1. monoclinic HgTeSe2S (Cm, no. 8): ML-DFT (r2SCAN) formation energy per atom -0.09 eV/atom
2. tetragonal MnCuCaAs2 (I-4m2, no. 119): ML-DFT (r2SCAN) formation energy per atom -0.68 eV/atom
3. KNb0.75Sb0.25O3/NaTa0.5Sb0.5O3 heterojunction on KNbO3(001): an ML model of a dielectric-dependent hybrid+SOC (remark: this method failed a lab check) VBO (KNb0.75Sb0.25O3 relative to NaTa0.5Sb0.5O3) 0.28 eV
4. rhombohedral TaHfN3 (R3c, no. 161): ML-DFT (r2SCAN) formation energy per atom -1.55 eV/atom
5. melt-quenched amorphous Si–Li–O–N (31.7 at.% Si, 18.6 at.% Li, 3.5 at.% O and 46.2 at.% N): ML-r2SCAN with HSE06's shift (remark: a learned potential made the glass; this method failed a lab check) predicted Tauc band gap 4.69 eV
6. rhombohedral PtAu3Zr2 (R-3m, no. 166): ML-DFT (r2SCAN) bulk elastic modulus 173 GPa
7. YFeSc2O6 (P63/mmc), (0001) surface: ML-r2SCAN+U ionisation energy 5.57 eV
8. Ca15Mg2In2Au12 (P3): ML-DFT (r2SCAN) plasma frequency ω_p 2.49 eV
9. monoclinic Cd8Zn8OTe3Se12 (C2, no. 5): ML-DFT (r2SCAN) r2SCAN electronic dielectric constant 6.94
10. cubic sodium selenide(110) surface (Fm-3m, no. 225): ML-r2SCAN+rVV10 surface formation energy 0.45 J/m2
11. trigonal TiH2Ta2O6 (P-3m1, no. 164): ML-r2SCAN+rVV10 effective mass of a hole (m*_h) 1.71 m0
12. MgWO4 (010)–Ta (110) interface: ML-r2SCAN+rVV10 (remark: this method failed a lab check) separation work 1.58 J/m2